Estimates for ideal, clean interfaces

## BaBiO3(001) (C2/m)/ZrO2(101) (P42/nmc)
ML-estimated r2SCAN+rVV10 results
work of separation (WoS): 0.87 J m⁻²